# Learned estimates of DFT results for possibly hypothetical materials (not first-principles results)

ML-r²SCAN+U run on (10-14) La2NiMnO6 surface (R-3) finished: mean in-plane tensile surface stress = 1.11 N/m
ML-r²SCAN+rVV10 run on HgCrSe4 (P2/m) finished: cohesive energy per atom = 2.92 eV atom⁻¹
ML-r²SCAN+rVV10 run on Cu2GeDyTe4 (Fmm2) finished: reflectivity at 550 nm = 36.6 %
ML-r²SCAN+rVV10 run on Na8ZrSb4 (Fd-3m) finished: largest frequency gap in the phonon band structure = 17 cm^-1
ML-r2SCAN run on Y4Hf3Mg6B12 (Pm) (remark: probably metallic, and in good metals electrons carry most of the heat) finished: minimum lattice thermal conductivity = 1.23 W m-1 K-1
ML-r²SCAN+rVV10 shifted to the HSE06 gap run on Ti2CrO6 (P-1) finished: absorption coefficient at 589 nm from direct transitions = 0.6 per μm
ML-r2SCAN run on Ca2Pd4AgGa3 (P-4m2) finished: imaginary part of the dielectric constant due to interband transitions at 1 eV = 37.8
ML-r²SCAN+rVV10 run on NiAl(110) on top of Y2O3(110) finished: interface spacing = 2.25 Å
ML-r2SCAN run on V14ZnSb (Amm2) finished: E_form (SOC) = -0.03 eV atom⁻¹
ML-PBEsol run on MnIn9Pd6Ru2 (P31m) finished: unsigned degree of spin polarisation at E_F = 0.7 %
ML-r²SCAN+rVV10 and r²SCAN run on Sr4Sb2O (I4/mmm) finished: electron effective mass including polaronic renormalisation = 0.305 m_e
ML-r2SCAN run on Hf2Zn6Fe3Te (R-3m) finished: B/G ratio = 2.05
ML-r2SCAN run on Mg4In2O7 (P-1), at 300 K finished: phonon thermal diffusivity = 2.40 mm²/s
ML-r2SCAN run on Y3PtAgZnIn3 (P-6) finished: v_l = 4.21 km/s
ML-r2SCAN run on B6As (R-3m), at 300 K finished: specific-heat-weighted anharmonic phonon linewidth in percent of frequency = 0.13
ML-r²SCAN+rVV10 run on ordered CaMg0.5Zn0.5Np2 (I-4m2) finished: minimum unscreened plasma frequency = 1.34 eV